# Properties predicted by machine learning for real and hypothetical materials (not calculations)

Calculations on Mg₇Ta₂P₃N₁₃ in P1̄ (at T = 300 K) with ML-r2SCAN meta-GGA yield a κ_lat without phonon-isotope scattering of 9.4 W m-1 K-1.

With ML-HSE06 hybrid DFT, we obtain for the point defect Baᵢ in BaAlO₄ in P1 (remark: further charges may be stable) a (0/1+) defect level above the top of the valence band of 2.25 eV.

Calculations on Ge covered by amorphous Ta₀.₉Nb₀.₁O₂.₅ with ML-r²SCAN with hybrid band edges (remark: a learned potential made the glass; this method failed a lab check) yield a conduction-band offset ΔE_c (barrier for electrons) of 1.47 eV.

With ML-r²SCAN+rVV10 with HSE06 band edges, we obtain for La₂O₃(011̄1) [P3̄m1] on a GaN(110) [F4̄3m] substrate a band offset VBM(La₂O₃) − VBM(GaN) of -1.04 eV.

Calculations on monolayer SnSe2 on AuAl2(111) with ML-r²SCAN+rVV10 yield an ideal work of separation (unrelaxed) of 2.40 J/m^2.

Calculations on Ta₃S in Fm3̄m with ML-r²SCAN+rVV10 yield a plasma energy of 5.62 eV.

With ML-r²SCAN+rVV10, we obtain for Mg3SnI4Cl4 in P3m1 an estimated band gap E_g of 2.51 eV.

Calculations on OSe₂ in P6₃/mmc with ML-r²SCAN+rVV10 yield an electron effective mass of 0.29 m0.